Surrogate-model predictions

Task: estimate the estimated r2SCAN+rVV10 result for RuAl(100) grown on RuSi(100) (remark: this method failed a lab check: work of separation).
Answer: work of separation 4.9 J/m²

Q: What does estimated r2SCAN+rVV10 give for CaWO4(112) grown on Cu2ZnGeSe4(101)?
A: The work of separation is 0.5 J/m².

Q: What does estimated r2SCAN+rVV10 give for Cmce Ga(001) on I-42d CuGaS2(110) (remark: this method failed a lab check: work of separation)?
A: The work of separation is 0.6 J/m².

Task: estimate the estimated r2SCAN+rVV10 result for Ta2N(10-10) grown on Sc3InN(111).
Answer: work of separation 3.6 J/m²

Task: estimate the estimated r2SCAN+rVV10 result for the fluorite-structured BaF2(111)–K(110) interface (remark: this method failed a lab check: a work of adhesion's change between two substrates).
Answer: work of separation 0.3 J/m²

Task: estimate the estimated r2SCAN+rVV10 result for Pm-3m Ni3Si(111) on R-3m Sb2Te3(0001) (remark: this method failed a lab check: work of separation).
Answer: work of separation 1.3 J/m²

Task: estimate the estimated r2SCAN+rVV10 result for TiW(111) [bcc (111)] grown on W2B(001).
Answer: work of separation 5.7 J/m²

Q: What does estimated r2SCAN+rVV10 give for P4/mmm TiAlN2(110) [rock salt (100)] on F-43m GaSb(110) (remark: this method failed a lab check: work of separation)?
A: The work of separation is 0.7 J/m².

Q: What does estimated r2SCAN+rVV10 give for Fm-3m YSe(100) on Fd-3m LaPt2(100)?
A: The work of separation is 2 J/m².

Task: estimate the estimated r2SCAN+rVV10 result for TiAlN2(001) [rock salt (100)] grown on CoSi2(110).
Answer: work of separation 2.5 J/m²

Q: What does estimated r2SCAN+rVV10 give for the monoclinic tungsten trioxide-structured WO3(−101)–Ga(010) interface (remark: this method failed a lab check: a work of adhesion's change between two substrates)?
A: The work of separation is 0.9 J/m².

Q: What does estimated r2SCAN+rVV10 give for V3Sb(111) grown on MoSi2(110)?
A: The work of separation is 4 J/m².

Task: estimate the estimated r2SCAN+rVV10 result for CaWO4(101) grown on monoclinic BiVO4(11-1).
Answer: work of separation 1.5 J/m²

Q: What does estimated r2SCAN+rVV10 give for Immm V3B4(110) on Pn-3m SiC2N4(100) (remark: this method failed a lab check: work of separation)?
A: The work of separation is 1.7 J/m².

Task: estimate the estimated r2SCAN+rVV10 result for P(010) grown on SrSi6N8(110).
Answer: work of separation 0.9 J/m²

Q: What does estimated r2SCAN+rVV10 give for Fe4N(110) grown on Sm2O2Se(01-11) (remark: this method failed a lab check: work of separation)?
A: The work of separation is 2 J/m².

Q: What does estimated r2SCAN+rVV10 give for P63/mmc NbSe2(0001) on Fm-3m Cs2SnCl6(111) (remark: this method failed a lab check: work of separation)?
A: The work of separation is 0.3 J/m².

Task: estimate the estimated r2SCAN+rVV10 result for PtSb(10-10) grown on SrZnF4(001) (remark: this method failed a lab check: work of separation).
Answer: work of separation 0.3 J/m²

Q: What does estimated r2SCAN+rVV10 give for Pd2Si(0001) grown on SrPd5(10-10)?
A: The work of separation is 3.3 J/m².

Task: estimate the estimated r2SCAN+rVV10 result for I4/mmm Ba2SnO4(001) on P-3m1 BaMg2Sb2(0001).
Answer: work of separation 1 J/m²

Task: estimate the estimated r2SCAN+rVV10 result for Mg(10-10) grown on TbZn(100).
Answer: work of separation 1.8 J/m²

Task: estimate the estimated r2SCAN+rVV10 result for Y2C(0001) grown on Rb2O(111) (remark: this method failed a lab check: work of separation).
Answer: work of separation 0.3 J/m²

Task: estimate the estimated r2SCAN+rVV10 result for Pd3S(001) grown on KF(100) (remark: this method failed a lab check: work of separation).
Answer: work of separation 0.5 J/m²

Task: estimate the estimated r2SCAN+rVV10 result for C2/m Ni3Sn4(001) on P-3m1 SrZn2As2(0001) (remark: this method failed a lab check: work of separation).
Answer: work of separation 1.1 J/m²

Task: estimate the estimated r2SCAN+rVV10 result for SrAg5(0001) grown on ZrTe3(001).
Answer: work of separation 1.1 J/m²

Q: What does estimated r2SCAN+rVV10 give for P63mc BeO(0001)B on P63/mmc MoTe2(0001)?
A: The work of separation is 0.4 J/m².

Task: estimate the estimated r2SCAN+rVV10 result for SrRuO3(010) grown on TiRe(100).
Answer: work of separation 5.2 J/m²

Q: What does estimated r2SCAN+rVV10 give for ZnSe2(100) grown on CuInTe2(001)?
A: The work of separation is 0.9 J/m².

Task: estimate the estimated r2SCAN+rVV10 result for the CuAl2-structured Ta2Si(101)–Pt(111) interface (remark: this method has passed no lab check, and failed one on pairs that react).
Answer: work of separation 5.2 J/m²

Task: estimate the estimated r2SCAN+rVV10 result for LiTl(110) grown on RhSi(110).
Answer: work of separation 1.8 J/m²

Task: estimate the estimated r2SCAN+rVV10 result for SrGeTeO6(0001) grown on Fe2O3(0001).
Answer: work of separation 1.3 J/m²

Task: estimate the estimated r2SCAN+rVV10 result for Ho(0001) grown on RbErS2(10-14) (remark: this method failed a lab check: work of separation).
Answer: work of separation 1.3 J/m²